A fitted model's guesses.

[ML-HSE06] AgZnInTe₃ (space group #8), indium-site manganese (remark: further charges may be stable): trap level Et − Ev (0/+1) = 0.0 eV
[ML-HSE06] ZnS (space group F-43m), Br on S's site (remark: further charges may be stable): trap level Et − Ev (0/+1) = 3.4 eV
[ML-r2SCAN with HSE06 band edges] GaNbO₄ (space group #13), niobium self-interstitial (remark: further charges may be stable): trap level Et − Ev (0/+1) = 3.8 eV
[ML-HSE06] BP (space group #216), phosphorus-site sulfur (remark: further charges may be stable): trap level Et − Ev (0/+1) = 1.9 eV
[ML-DD-RSH-CAM] Hf₃GeSi₂O₁₂ (space group #88), vacant oxygen site (remark: further charges may be stable): trap level Et − Ev (0/+1) = 4.1 eV
[ML-r2SCAN with HSE06 band edges] LaGa3N4 (space group Cm), N vacancy (remark: further charges may be stable): trap level Et − Ev (0/+1) = 2.0 eV
[ML-HSE06] Ba₃Y₂O₆ (space group #139), oxygen-site nitrogen (remark: further charges may be stable): trap level Et − Ev (0/+1) = 1.4 eV
[ML-HSE06] WN₂ (space group #227), hydrogen interstitial (remark: further charges may be stable): trap level Et − Ev (0/+1) = 1.4 eV
[ML-HSE06] SnBSe₃ (space group #1), selenium-on-boron antisite defect (remark: further charges may be stable): trap level Et − Ev (0/+1) = 0.4 eV
[ML-r2SCAN with HSE06 band edges] CPN₃ (space group #4), carbon self-interstitial (remark: further charges may be stable): trap level Et − Ev (0/+1) = 1.8 eV
[ML-DD-RSH-CAM] BaMgGe (space group Pnma), Y on Ba's site (remark: further charges may be stable): trap level Et − Ev (0/+1) = 0.2 eV
[ML-DD-RSH-CAM] Mg₃ZnSe₄ (space group #215), magnesium-site vanadium (remark: further charges may be stable): trap level Et − Ev (0/+1) = 2.1 eV